Estimated by a model fitted to DFT

diamond cubic Si (space group Fd-3m), extra, interstitial carbon atom next to a copper interstitial | ML-predicted HSE06 (remark: shallow levels aren't counted) | +1/0 level, VBM-referenced 0.45 eV